{"formula": "K3RbZnH2I6", "sg": "P-1", "xc": "ML-r2SCAN and r2SCAN+rVV10", "clamped-ion dielectric permittivity ε(∞)": 3.0}
{"formula": "amorphous Ir38Ga36Fe16Sn10 oxide", "xc": "ML-r2SCAN meta-GGA", "remark": "a learned potential made the glass", "static dielectric constant": 13}
{"formula": "RhTa", "sg": "Pmma, no. 51", "xc": "ML-DFT (PBEsol)", "formation energy [eV atom⁻¹]": -0.5}
{"formula": "crystalline WZr gate on amorphous Al₂O₃, interfacial oxygen 4.5 nm⁻²", "xc": "ML-r2SCAN meta-GGA", "remark": "a learned potential made the glass; this method failed a lab check", "effective workfunction Φ_eff [eV]": 3.8}